Estimated by a model fitted to DFT

According to surrogate HSE06, a complex of an interstitial cobalt atom and a substitutional beryllium impurity at the hafnium site in ordered Hf<sub>0.5</sub>Zr<sub>0.5</sub>O<sub>2</sub> in Pc (ordered mixed crystal) (remark: shallow levels aren't counted) has a transition level above valence band (0/-1) of 3.43 eV.
According to estimated HSE06, a complex of an interstitial nickel atom and a tin substitutional in carbon in Fd-3m (remark: shallow levels aren't counted) has a transition level above valence band (0/-1) of 4.18 eV.
According to estimated HSE06, a complex of an interstitial copper atom and a substitutional molybdenum impurity at the hafnium site in monoclinic hafnium oxide in P2<sub>1</sub>/c (remark: shallow levels aren't counted) has a transition level above valence band (-2/-3) of 5.58 eV.
At the ML-estimated r2SCAN level, Al migration by the interstitial mechanism in SrTiO3 in I4/mcm (tetragonal, charge +1) shows a migration barrier of 1.25 eV.
At the ML-HSE06 level, a complex of an interstitial fluorine atom and a substitutional rhenium impurity at the gallium site in zinc-blende gallium phosphide shows a binding energy (positive if they attract) (Fermi level at the valence band's top) of 0.18 eV.
At the ML-estimated HSE06 level, a complex of a substitutional phosphorus impurity at the gallium site and a substitutional manganese impurity at the gallium site in wurtzite gallium nitride shows a binding energy (positive if they attract) (Mn_Ga(0) + P_Ga(+2) → Mn_Ga–P_Ga(+2)) of 0.29 eV.
According to ML-HSE06, Br on N's site next to Si on N's site in β-Si3N4 in P63/m (remark: shallow levels aren't counted) has a transition level above valence band (-1/-3) of 5.48 eV.
According to ML-predicted HSE06, a complex of a substitutional lithium impurity at the silicon site and a substitutional hafnium impurity at the silicon site in alpha-quartz silica (remark: shallow levels aren't counted) has a transition level above valence band (-2/-3) of 4.51 eV.
According to ML-predicted HSE06, a complex of an interstitial copper atom and a substitutional carbon impurity at the oxygen site in m-zirconia (remark: shallow levels aren't counted) has a transition level above valence band (-1/-3) of 5.14 eV.
At the ML-HSE06 level, a complex of a substitutional iodine impurity at the sulfur site and a substitutional hafnium impurity at the tungsten site in 2H-tungsten disulfide shows a binding energy (positive if they attract) (Hf_W(-2) + I_S(+1) → Hf_W–I_S(-1)) of 1.17 eV.
At the estimated r2SCAN level, Ni migration by the interstitial mechanism in SiC in P63mc (4H, charge +1) shows a migration barrier of 1.57 eV.
According to estimated HSE06, a complex of a silicon antisite on the hafnium site and a substitutional chlorine impurity at the oxygen site in hafnon (hafnium silicate) has a binding energy (positive if they attract) (Cl_O(+1) + Si_Hf(+2) → Cl_O–Si_Hf(+3)) of 0.66 eV.
At the ML-HSE06 level, a complex of a substitutional chlorine impurity at the oxygen site and a substitutional beryllium impurity at the silicon site in zircon (ZrSiO<sub>4</sub>) shows a binding energy (positive if they attract) (between neutral defects) of 6.46 eV.
According to ML-predicted HSE06, a complex of an interstitial manganese atom and a silicon vacancy defect in disilicon dinitride oxide in Cmc2<sub>1</sub> (remark: shallow levels aren't counted) has a transition level above valence band (-2/-3) of 5.05 eV.
At the estimated HSE06 level, interstitial Be next to interstitial Co in hexagonal La2O3 in P-3m1 shows a binding energy (positive if they attract) (Be_i(+2) + Co_i(+3) → Be_i–Co_i(+5)) of -0.59 eV.
According to ML-HSE06, a complex of an interstitial nickel atom and a nitrogen substitutional in diamond-cubic germanium in Fd-3m has a binding energy (positive if they attract) (between neutral defects) of 0.56 eV.
At the surrogate HSE06 level, a complex of a substitutional sulfur impurity at the tellurium site and a substitutional boron impurity at the cadmium site in zinc-blende cadmium telluride shows a binding energy (positive if they attract) (B_Cd(+1) + S_Te(0) → B_Cd–S_Te(+1)) of -0.17 eV.
At the ML-predicted HSE06 level, S on As's site next to Sn on Al's site in zinc-blende AlAs in F-43m shows a binding energy (positive if they attract) (S_As(+1) + Sn_Al(+1) + 2 e⁻ → S_As–Sn_Al(0)) of 0.57 eV.
According to surrogate HSE06, a complex of a phosphorus vacancy defect and a substitutional molybdenum impurity at the indium site in zinc-blende indium phosphide in F-43m has a binding energy (positive if they attract) (Fermi level at mid-gap) of 0.58 eV.
At the surrogate HSE06 level, a complex of an interstitial chlorine atom and a substitutional indium impurity at the aluminum site in α-alumina (remark: shallow levels aren't counted) shows a transition level above valence band (+2/+1) of 0.48 eV.
According to surrogate HSE06, a complex of an interstitial iron atom and a substitutional copper impurity at the zinc site in wurtzite zinc oxide has a binding energy (positive if they attract) (Fermi level at the conduction band's bottom) of 1.11 eV.
According to ML-estimated HSE06, Ti migration by the vacancy mechanism in ZnS in F-43m (zinc-blende, on Zn's site, paired with a vacancy of Zn, charge 0) has a migration barrier of 1.64 eV.
According to ML-HSE06, a complex of an interstitial lithium atom and a substitutional beryllium impurity at the indium site in bixbyite indium oxide in Ia-3 has a binding energy (positive if they attract) (Be_In(-1) + Li_i(+1) → Be_In–Li_i(0)) of 0.98 eV.
According to surrogate HSE06, a complex of an interstitial fluorine atom and a substitutional molybdenum impurity at the scandium site in cubic scandium oxide in Ia-3 has a binding energy (positive if they attract) (between neutral defects) of 3.45 eV.